Properties predicted by machine learning for materials that may not exist.

[ML-r2SCAN] Pb23RuRh48 (Pm): bulk modulus = 153 GPa
[ML-r2SCAN] Ca2YNaS5 (Cmc21) (remark: without LO-TO splitting): top optical phonon = 394 cm-1
[ML-r2SCAN+rVV10] non-crystalline Ti21La10.2Si3.9O65 (remark: a learned potential made the glass): Young's modulus = 100 GPa
[ML-HSE06] MnGaSi (P4/nmm), Fe substituting for Mn (FeMn) (remark: further charges may be stable): transition level above valence band (0/-1) = 0.80 eV
[ML-r2SCAN] Nb2PtSe6(10-12) surface (P-3m1): work function = 5.33 eV
[ML-r2SCAN] NaLuSiO4 (F-43m): electronic permittivity by r2SCAN = 2.88
[ML-r2SCAN] Ni3In7 (Im-3m), neutral In vacancy (VIn), at the In-rich extreme: defect formation energy = 1.30 eV
[ML-r2SCAN+rVV10 with HSE06 band edges] Cu2AuTaTe4 (Pma2), Au interstitial (Au_{i}), defect formation energy minimized over growth conditions (remark: further charges may be stable): formation energy with Fermi level in mid gap = 1.10 eV
[ML-r2SCAN] WPtP6 (P2/c): estimated band gap = 0.00 eV
[ML-r2SCAN+rVV10 on a learned potential's paths] Na2InAlSe4 (P1), Al hopping between interstitial positions, ion charge: 2, path: the easiest: migration barrier = 0.66 eV
[ML-r2SCAN] Sc4Al9Ag2Rh24 (Cmcm): bulk modulus = 196 GPa
[ML-r2SCAN] RbPt2Ag2 (I4/mmm): shear modulus = 27.0 GPa
[ML-r2SCAN on a learned potential's paths] HfSi (hafnium monosilicide) (Cmcm), Si vacancy migration, path: the easiest: migration barrier = 0.74 eV
[ML-r2SCAN] PdPu7Se8O32 (P1): energy of formation = -1.99 eV/atom
[ML-r2SCAN] Y2TcZn3Ga4 (P-4m2): shear modulus = 42.6 GPa
[ML-HSE06] Ga2TeF4 (P21/c): electronic permittivity = 3.64